Mo2Ta3W (10-3) (P-1) by ML-r2SCAN → work function φ 4.75 eV
La6AlCo2Ag3Hg (0001) (R3) by ML-r2SCAN → work function φ 2.91 eV
Mn6Ga5 (021) (C2/m) by ML-r2SCAN → work function φ 4.23 eV
CaAu (010) (Cmcm) by ML-r2SCAN+rVV10 → work function φ 2.73 eV